compound; space group; case; theory; remark; result
dibarium trisilicate (Ba2Si3O8); P2_1/c, #14; Co dopant on a Si site, in the growth that favours it most; ML-r2SCAN with HSE06 band edges; further charges may be stable; formation energy with Fermi level in mid gap 1.10 eV
Im-3m Cr(110) on P4132 Ta3Al2C(110); -; -; ML-r2SCAN+rVV10; this method failed a lab check; work of separation 4.06 J/m²
(10-11)-oriented ordered In0.5Ga0.5P surface; P3m1, #156; -; ML-DFT (r2SCAN); -; ionization energy 5.31 eV
CsZn4P3; P4/mmm, #123; -; ML-hybrid DFT (HSE06); -; electronic permittivity 8.1
lanthanum zirconate (La2Zr2O7); C2/m, #12; -; ML-hybrid DFT (HSE06); -; predicted band gap 5.68 eV
amorphous Ni39B52Ta9; -; -; ML-DFT (r2SCAN); "a learned potential made the glass; the modulus is about 15% above a fully relaxed glass's"; Young's modulus 207 GPa
InxAl1−xAs (x = 0.0625)/In0.1875Al0.6875Ga0.125As on Ge(110); -; -; ML-HSE06 + spin-orbit coupling; this method failed a lab check; hole barrier from the first layer into the second -0.18 eV
Ag3TlF6; P2_1/c, #14; -; ML-DD-RSH-CAM with spin-orbit coupling; -; predicted band gap 4.10 eV
TaNiB; Cmcm, #63; Ta vacancy (V_{Ta}) diffusion, path: the easiest; ML-r2SCAN on a learned potential's paths; -; migration barrier 3.22 eV
InxAl1−xP (x = 0.625)/ZnxMg1−xSe (x = 0.6875) on GaSb(001); -; -; ML-HSE06 + spin-orbit coupling; this method failed a lab check; hole barrier from the first layer into the second 0.52 eV
amorphous Si55Ti45 oxynitride with 21% N; -; -; ML-DFT (r2SCAN); a learned potential made the glass; formation energy -2.49 eV/atom
metaboric acid (HBO2); C2, #5; (001) surface, from the bulk band edges; ML-hybrid DFT (HSE06); -; ionization energy 9.35 eV
Re3Lu electrode on amorphous SiO2; -; -; ML-DFT (r2SCAN); "a learned potential made the glass; this method failed a lab check"; effective work function 3.49 eV
BaSr3O4; Cmmm; interstitial O, in the growth that favours it most; ML-r2SCAN with HSE06 band edges; further charges may be stable; formation energy with Fermi level in mid gap 1.15 eV
Ba2GaSn3; Cm, #8; -; ML-DFT (r2SCAN); -; plasma frequency 2.77 eV
amorphous 29Al2O3·54.2HfO2·16.8ZrO2; -; -; ML-r2SCAN+rVV10; a learned potential made the glass; density 6.57 g/cm³